Estimated by a model fitted to DFT

1. alpha-quartz SiO2 [P3221], Se substituting for O with a single Ge atom replacing Si as its nearest neighbour: ML-HSE06 binding energy (positive if they attract) (Fermi level at mid-gap) 0.53 eV
2. HfZrO4 [Pc], C on Hf's site next to interstitial Cr, an ordered alloy: ML-estimated HSE06 binding energy for all-neutral constituents 2.29 eV